Estimates for ideal, clean interfaces

Q: What does ML-predicted r²SCAN+rVV10 give for Ir(111) bonded to cubic perovskite-structured KTaO3(110) (remark: this method failed a lab check: a work of adhesion's change between two substrates)?
A: The work of separation W_sep is 1.03 J/m².